Properties predicted by machine learning for materials that may not exist (not calculations):

Compound; Space group; Theory; Vibrational free energy (100 K) [meV/atom]
BaSb2; P21/m; ML-r2SCAN meta-GGA; 6.1
CeP2Au2Se4; Pa-3, #205; ML-r2SCAN+rVV10; 21.2
CsTi4AgO9; P-3c1; ML-r2SCAN meta-GGA; 61.8
Rb2P3; Fmmm, #69; ML-r2SCAN+rVV10; 25.3